Throughout this document, values are a machine-learned model's estimates of what the named functional would produce, not calculations or measurements. Some random noise has been added.

Q: What is the ML-r2SCAN relaxed work of separation for Sn(100) bonded to Mo-ended CuAl2-type Mo2B(001) with a sheet density of 1.3e15 H atoms per cm² in between (remark: not checked against measurements)? A: 0.63 J/m².
This section concerns the NiAl(110)/molybdenum disilicide-type MoSi2(001) interface after the addition of S at an areal density of 3.3 nm^-2 (remark: this method has passed no lab check, and failed one on pairs that react), whose relaxed adhesion energy (work per area to split the interface, minimized over which surface keeps the impurity) in ML-r2SCAN+rVV10 is 1.57 J/m².
Q: What is the ML-r2SCAN relaxed separation energy per unit area for the Os(0001)/ZrO2-ended cubic perovskite-type BaZrO3(001) stack with F at 1/3 monolayer coverage between the layers (remark: not checked against measurements)? A: 0.9 J/m².
The relaxed work of separation (cost per unit area of detaching the film, with the impurity on the more favourable face) that ML-r2SCAN+rVV10 assigns to the Ag(111)/SnO2(100) (rutile structure) boundary decorated with 0.50 ML of Cl (remark: this method failed a lab check: a work of adhesion's change between two substrates) is 0.4 J/m².
Density functional theory with ML-r2SCAN puts the interfacial work of separation for In(101)/tetragonal zirconia-type ZrO2(001) with F at a dose of 2.9e14 cm^-2 between film and substrate (remark: not checked against measurements) at 0.8 J/m².
Turning to Au(111) bonded to BaWO4(001) (scheelite structure) with S at an areal density of 9.5 nm^-2 in between (remark: this method failed a lab check: a work of adhesion's change between two substrates), the ML-r2SCAN+rVV10 work of separation amounts to 0.51 J/m2.
ML-r2SCAN | Cu(001)/W2C(111) (ζ-Fe2N structure) with an amount of H equivalent to 3/4 ML between film and substrate (remark: not checked against measurements) | relaxed work of separation (cost per unit area of detaching the film, with the impurity on the more favourable face) | about 1.9 J/m2
For a system consisting of an overlayer of Y(0001) on anti-CdI2-type Ta2C(01-11) with 7.2 B atoms per square nanometre at the buried interface (remark: not checked against measurements), the ML-r2SCAN work of adhesion (energy per area to part the interface into relaxed surfaces, leaving the impurity where the energy is lower) is 3.6 J/m².
Based on ML-r2SCAN, the work of separation (relaxed separated slabs minus the joined interface, per unit area, with the impurity on its preferred side) for Rh(111) on antifluorite-type Li2O(111) with 7.4 Cl atoms per square nanometre between them (remark: not checked against measurements) is estimated at 0.4 J/m2.
Applied to Ni(111) deposited over 4.0e14 atoms/cm² of N on Hf-ended SrHfO3(010) (orthorhombic perovskite structure) (remark: this method failed a lab check: a work of adhesion's change between two substrates), ML-r2SCAN+rVV10 gives the relaxed work of separation (cost per unit area of detaching the film, with the impurity on the more favourable face) as about 1.31 J/m2.
For a film of Ag(111) on NiGe(111) (MnP structure) with 1.3e15 Mg atoms per square centimetre at the interface (remark: not checked against measurements), the work of separation after relaxation expected from ML-r2SCAN is 2.1 J/m².
In this work, the work of separation for an interface holding 13.9 Cr atoms per square nanometre between CuAu(101) and TaC(001) (rock salt structure) (remark: not checked against measurements) at the ML-r2SCAN level is 3.1 J/m2.
For reference, the ML-r2SCAN+rVV10 relaxed separation work for Mg(0001) deposited over C at an areal density of 6.3 nm^-2 on YF3(010) (β-YF3 structure) (remark: this method failed a lab check: a work of adhesion's change between two substrates) is 0.43 J/m².
At the ML-r2SCAN level, the relaxed work of separation for an interface holding 5.7e14 atoms/cm² of P between Nb(110) and FeB-type HfSi(210) (remark: not checked against measurements) is 2.2 J/m².
